Surrogate-model predictions

We ran surrogate r2SCAN+rVV10 on a Hf5Si3 (10-10)/Hf (0001) junction and found that its interfacial work of separation is 4.06 J/m^2.
When a V3S (110)/Pt5Se4 (001) junction is calculated with surrogate r2SCAN+rVV10, the interfacial work of separation is 2.24 J/m^2.
When a MoP (10-10)/VP (10-10) junction is calculated with surrogate r2SCAN+rVV10, the interfacial work of separation is 2.9 J/m^2.
When P4/nmm HfSiS(001) on Fm-3m NaF(100) is calculated with surrogate r2SCAN+rVV10 (remark: this method failed a lab check: work of separation), the interfacial work of separation is 0.28 J/m^2.
When a VIr3 (110)/Ir2Si (010) junction is calculated with surrogate r2SCAN+rVV10, the interfacial work of separation is 4.93 J/m^2.
When a NiAs (10-10)/V2C (110) junction is calculated with surrogate r2SCAN+rVV10, the interfacial work of separation is 4.77 J/m^2.
We ran surrogate r2SCAN+rVV10 on a Gd2BiO2 (103)/LaCuOSe (100) junction (remark: this method failed a lab check: work of separation) and found that its interfacial work of separation is 1.24 J/m^2.
We ran surrogate r2SCAN+rVV10 on a LiGa (111)/Er2O2Se (0001) junction (remark: this method failed a lab check: work of separation) and found that its interfacial work of separation is 0.84 J/m^2.